Please note that all values here are machine-learned estimates of the indicated method's results, not actual calculations or measurements. Some random noise has been added.

Property: interstitial binding energy (relative to the existing neutral cluster and a distant neutral interstitial, positive if bound); system: a complex of one vacancy and three As on adjoining lattice sites in elemental silicon-I after capturing an extra O atom between lattice sites; surrogate hybrid DFT (HSE06) value: about 1.20 eV.
Q: What is the surrogate DFT (r2SCAN) segregation energy (dopant energy at the best interface site minus that inside the semiconductor) for Al on the Si sublattice located at the Si(100)/Lu5Si3 (relaxed from COD 7222809) boundary (remark: an idealized interface)? A: -1.01 eV.
Note that the surrogate hybrid DFT (HSE06) binding energy (> 0 is attractive) for neutral pair from neutral constituents for a defect pair of a C vacancy defect and a Sb atom occupying a C lattice site in 3C-carborundum is 2.6 eV.
We report the surrogate hybrid DFT (HSE06) incremental binding energy (separate cluster and interstitial minus the combined complex, all neutral) for the defect in diamond-cubic Ge (Fd3̄m, No. 227) made by adding the Zn interstitial to the dopant-decorated vacancy B3V as about 4.6 eV.
If surrogate DFT (r2SCAN) is used for TiAl(101)/rutile-type IrO2(100) with O impurities at 5.7e14 cm⁻² between film and substrate (remark: not checked against measurements), the resulting film-substrate work of separation (including relaxation, with the impurity remaining on the surface where it is more stable) is 3.88 J/m².
Modelling a layer of W(110) on a substrate of SiO2(0001) (quartz type) with a sheet density of 1.2e15 Al atoms per cm² sandwiched between them (remark: not checked against measurements) with surrogate DFT (r2SCAN), one finds that the work of separation (relaxed, with the impurity staying on whichever surface gives the lower energy) is 0.2 J/m².
If surrogate DFT (r2SCAN) is used for Sn substituting for Si in the interfacial region of ErBi/Si(111) (remark: an idealized interface), the resulting bulk-to-interface segregation energy is -0.3 eV.
For reference, the surrogate hybrid DFT (HSE06) binding energy (positive if they attract) (between neutral defects) for the Ti-Cu pair (Ti_Ge–Cu_Ge) in rutile germanium dioxide (P42/mnm) is 0.50 eV.
Our surrogate DFT (r2SCAN) estimate of the energy of segregation (dopant at the optimal interface site minus dopant in the semiconductor) for the Nb3Rh/Si(110) interface with a substitutional As atom (remark: an idealized interface) is -0.5 eV.
If you need the segregation energy (final minus initial energy as the dopant leaves the semiconductor interior for the best interface site) for Ge at a site normally held by Si at the buried interface of Ca-covered Si(111) (remark: an idealized interface), surrogate DFT (r2SCAN) gives -0.27 eV.
